Surrogate-model predictions

ML-predicted r2SCAN+rVV10 predicts that an Al₃Sc(111)/ZrN(001) (rock salt structure) stack (remark: this method has passed no lab check, and failed one on pairs that react) has a work of separation of 1.83 J/m².
ML-predicted r2SCAN+rVV10 predicts that a La(111)/V-terminated V₃Si(001) (A15 structure) stack (remark: this method has passed no lab check, and failed one on pairs that react) has a work of separation of 2.85 J/m².
ML-predicted r2SCAN+rVV10 predicts that YbHg(110) [Pm3̄m]/GaF₃(011̄2) [R3̄c] (remark: this method failed a lab check: work of separation) has a work of separation of 1.83 J/m².
ML-predicted r2SCAN+rVV10 predicts that TiIr₃(100) [Pm3̄m]/V₃Sb(100) [Pm3̄n] has a work of separation of 5.13 J/m².
ML-predicted r2SCAN+rVV10 gives LiO(112̄0) [P6₃/mmc]/SiC(110) [F4̄3m] a work of separation of 2.41 J/m².
ML-predicted r2SCAN+rVV10 gives Pnma Ca2Si(001) on P-3m1 AgScSe2(10-12) a work of separation of 1.24 J/m².
ML-predicted r2SCAN+rVV10 gives LaZn(110) [Pm3̄m]/Ti₅Si₃(101̄0) [P6₃/mcm] a work of separation of 2.85 J/m².
ML-predicted r2SCAN+rVV10 gives I41md NbP(101) on I-42d AgAlS2(101) (remark: this method failed a lab check: work of separation) a work of separation of 1.81 J/m².